## LaMg3Zr3AuN5 (P4/nmm)
ML-r2SCAN results
interband imaginary permittivity ε″ at 5 eV: 6.54

## V2PtRhSe8 (#11)
ML-r²SCAN+rVV10 results
stiffness matrix element C<sub>12</sub>: 22 GPa

## Mg<sub>2</sub>NaIO<sub>6</sub> (#58)
ML-r²SCAN shifted to the HSE06 gap results
direct absorption onset at α = 10 μm⁻¹: 5.77 eV

## thallium(III) selenide (Tl<sub>2</sub>Se<sub>3</sub>) (#9)
ML-r²SCAN + spin-orbit coupling results
electronic band gap at the r2SCAN+SOC level: 0.60 eV